Every entry in this file is a machine-learned estimate of what the listed functional would return, not a calculated or measured result. Some random noise has been added.

If ML-r2SCAN is used for the Sr/Ge(001) heterointerface hosting the Fe interstitial (remark: an idealized interface), the resulting interface segregation energy is about -2.04 eV.
As for a single Ru interstitial at the junction of HfGe and SiGe(001) (remark: an idealized interface), the dopant segregation energy (positive if the dopant prefers the semiconductor interior to every interface site) with ML-r2SCAN comes out at -1.9 eV.
Evaluating the minimum segregation energy (interface minus semiconductor interior, at the most favourable site) for Au at an interstitial site at the interface of V3Ir on Si(001) (remark: an idealized interface) with ML-r2SCAN gives about -2.9 eV.
Checked the ML-r2SCAN bulk-to-interface transfer energy (dopant energy at the best interface site minus that in the semiconductor) for Zr at an interstitial site at an interface site in the Sb/Si(001) stack (remark: an idealized interface) and got -1.2 eV.
